Surrogate-model predictions

* monoclinic HfO2 [P21/c], Be on Hf's site next to Li on Hf's site: ML-predicted HSE06 hybrid DFT (remark: shallow levels aren't counted) transition level ε(-/2-) measured from the VBM 1.76 eV
* h-BN [P63/mmc], K on B's site next to Nb on B's site: estimated HSE06 hybrid DFT (remark: shallow levels aren't counted) transition level ε(2+/+) measured from the VBM 0.91 eV